Surrogate-model predictions

Crystal & Functional & Remark & Result \\
\hline
TaSe$_{3}$(001) on top of TlBr(110) & surrogate r2SCAN+rVV10 & this method failed a lab check: work of separation & interface separation energy 0.35 J m-2 \\
HgPo(100) on top of Ba$_{2}$PdF$_{6}$(100) & surrogate r2SCAN+rVV10 & this method failed a lab check: work of separation & interface separation energy 0.45 J m-2 \\
Pnma SrNbO3(010) on P63/mmc Zr(0001) & surrogate r2SCAN+rVV10 & - & interface separation energy 2.95 J m-2 \\
Ti$_{5}$Te$_{4}$(110) on top of Nb$_{3}$Si$_{2}$(111) & surrogate r2SCAN+rVV10 & - & interface separation energy 1.99 J m-2 \\
TiRu(110) on top of Ni$_{3}$N(0001) & surrogate r2SCAN+rVV10 & - & interface separation energy 4.82 J m-2 \\
Nb$_{3}$S$_{4}$(10-10) on top of BaSiF$_{6}$(10-10) & surrogate r2SCAN+rVV10 & this method failed a lab check: work of separation & interface separation energy 0.58 J m-2 \\
ScAlO$_{3}$(001) on top of tetragonal GeO$_{2}$(100) & surrogate r2SCAN+rVV10 & - & interface separation energy 2.29 J m-2 \\
P63/mmc AlTi4N3(0001) on P21/c SrNb2O6(010) & surrogate r2SCAN+rVV10 & this method failed a lab check: work of separation & interface separation energy 2.69 J m-2 \\
Pm-3m LaPb3(100) on C2/m NbTe2(20-1) & surrogate r2SCAN+rVV10 & - & interface separation energy 1.13 J m-2 \\
BaCu$_{2}$O$_{2}$(001) on top of tetragonal HfO$_{2}$(001) & surrogate r2SCAN+rVV10 & - & interface separation energy 1.02 J m-2 \\
cubic C(100) on top of KTaO$_{3}$(100) & surrogate r2SCAN+rVV10 & - & interface separation energy 0.99 J m-2 \\
Zr(0001) on TiSi2(111) (C49 structure) & surrogate r2SCAN+rVV10 & this method has passed no lab check, and failed one on pairs that react & work of interfacial separation per unit area 3.9 J m-2 \\